Formula, Symmetry, Theory, C44 [GPa]
Ga8Ag6Mg, #148, ML-r2SCAN, 21.9
Ir6HfMg, #123, ML-r2SCAN, 184.1
Pb4Se3S, #6, ML-r2SCAN+rVV10, 21.2
Tl3Al7Te12, R-3m, ML-r2SCAN, 11.2
Ir4Ba7O15, #4, ML-r2SCAN, 35.5
Sr2OF2, #137, ML-r2SCAN, 25.4
InNiTiZr, #216, ML-r2SCAN, 75.9
HfGe6Te8, #148, ML-r2SCAN+rVV10, 14.4
Zr2Cu4CaSn, #187, ML-r2SCAN, 36.9
ZnSr3O, #221, ML-r2SCAN, 25.0
Ni3Cu17Mg9Sb, #148, ML-r2SCAN, 39.6
Mo2SrO6, #189, ML-r2SCAN, 35.1
ZnLi5N4, #83, ML-r2SCAN, 53.3
Y4SnC2Se, P2/m, ML-r2SCAN+rVV10, 59.1
C12H10O16Pr2, P-1, ML-r2SCAN+rVV10, 24.5
Zn2Ir4FeMn, #123, ML-r2SCAN, 148.6